BaCrF5(100) surface [P2_12_12_1], from the bulk band edges; ML-r²SCAN+U; ionization energy 6.8 eV